Surrogate-model predictions

Crystal	Theory	Remark	Work of separation [J/m²]
Cu3PSe4 (010) (Pmn21) deposited on Sr3GaN3 (0001) (P63/m)	ML-predicted r2SCAN+rVV10	-	1.1
NdGaO3 (001) (Pnma) deposited on SrCN2 (01-12) (R-3m)	ML-predicted r2SCAN+rVV10	-	1.47
CdTe (110) (F-43m) deposited on Si3N4 (10-10) (P31c)	ML-predicted r2SCAN+rVV10	-	0.85
MgSiN2 (010) (Pna21) deposited on InS (010) (Pnnm)	ML-predicted r2SCAN+rVV10	-	1.11
CuPd (110)/TiAl-terminated Ti3AlC (001)	ML-predicted r2SCAN+rVV10	this method has passed no lab check, and failed one on pairs that react	3.78
KF (100) (Fm-3m) deposited on Ca3WO6 (10-1) (P21/c)	ML-predicted r2SCAN+rVV10	-	0.68
WB2 (10-12) (P63/mmc) deposited on TaN (10-11) (P-6m2)	ML-predicted r2SCAN+rVV10	-	4.79
Au (001)/Nb-terminated NbB2 (0001)	ML-predicted r2SCAN+rVV10	this method has passed no lab check, and failed one on pairs that react	4.31